Rough figures, taken from calculations and perturbed at random

monoclinic HfO2 [P21/c], W on Hf's site next to a vacancy of Hf by approximate HSE06 hybrid DFT (remark: W_Hf–v_Hf(+2) can rearrange into a lower defect; the host may rearrange around W_Hf–v_Hf(+2); a lower state of W_Hf–v_Hf(+2) may be missing; the host may rearrange around W_Hf–v_Hf(+1); W_Hf–v_Hf can rearrange into a lower defect) → double donor level (+2/+1) below E<sub>c</sub> 4.89 eV